Machine-learning estimates, not calculations

compound, system, functional, pairing energy for As_O⁷⁺ + Sc_Hf⁻ ⇌ (As_O–Sc_Hf)⁶⁺ (energy released on pairing) [eV]
ferroelectric orthorhombic HfO2, Sc_Hf–As_O center, ML-estimated HSE, 2.08